cubic Br6GeRb2(100) surface (space group Fm-3m), from the bulk band edges by ML-r2SCAN+rVV10 => valence band maximum below the vacuum level 6.02 eV
orthorhombic magnesium heptaboride (MgB7) (space group Imma), germanium interstitial defect by an ML model of the study of a defect (r2SCAN, against HSE06's band edges) (remark: further charges may be stable) => ΔE_f of the defect at midgap under optimal growth conditions for its formation 4.33 eV
orthorhombic Ac4La2O6Te3 (space group Fmmm), missing actinium atom by ML-r2SCAN with HSE06 band edges (remark: further charges may be stable) => (+1/0) level relative to the valence band maximum 0.11 eV
orthorhombic AlBi2MnS4 (space group Pbca) by ML-r2SCAN+U => shear modulus μ 16.9 GPa
InAl2AsP2 (space group Cmc21), As vacancy, in the growth that favours it most by ML-r2SCAN+rVV10 with HSE06 band edges (remark: further charges may be stable) => formation energy with the Fermi level at midgap 2.86 eV
CdS0.875Se0.125/InP on InP(001) by ML-HSE06 with spin–orbit coupling (remark: this method failed a lab check) => conduction band offset of InP with respect to CdS0.875Se0.125 0.21 eV
cubic BaS (100) covered by rhombohedral GeSb2Te4 (0001) by ML-r2SCAN+rVV10 with HSE06 band edges => valence band offset of GeSb2Te4 with respect to BaS 0.75 eV
orthorhombic C8Pd6Sc2Ti3 (space group Amm2) by ML-DFT (r2SCAN) => shear modulus μ 89 GPa
Hf2Cu2Bi (space group P4/mbm) by ML-DFT (r2SCAN) => estimated energy gap 0.00 eV
monolayer PdSe2 on Ni(100) by ML-r2SCAN+rVV10 with HSE06 band edges (remark: this method failed a lab check) => E_c − E_F at the interface 1.03 eV
trigonal Br2CaMo2ReSrTa (space group P3m1) by ML-DFT (PBEsol) => K_0 67 GPa
amorphous Hf64Ti36 by ML-DFT (r2SCAN) (remark: a learned potential made the glass) => formation energy relative to the pure elements 0.11 eV per atom